Machine-learning estimates for materials that may not exist

According to ML-HSE06, TaPtAl [F-43m] has a high-frequency dielectric constant ε∞ of 18. At the ML-r2SCAN0 level, SrSi2PH7 [P4/mmm] shows a high-frequency dielectric constant ε∞ of 3.8. At the ML-r2SCAN level, Ca3MgTe4 [P4/mmm] shows an electronic dielectric permittivity εel (r2SCAN meta-GGA) of 6.4. According to ML-HSE06, C34H20CaO8 [P-1] has a high-frequency dielectric constant ε∞ of 3.0. According to ML-r2SCAN, TlAlSe2 [R-3m] has an electronic dielectric permittivity εel (r2SCAN meta-GGA) of 9. According to ML-r2SCAN, CaBi2S4 [P-43n] has a high-frequency dielectric constant ε∞ of 9. At the ML-r2SCAN level, GeSi38BC39Sb [P1] shows an electronic dielectric permittivity εel (r2SCAN meta-GGA) of 7.1. According to ML-HSE06, CuNb2O6 [P-1] has a high-frequency dielectric constant ε∞ of 4.4.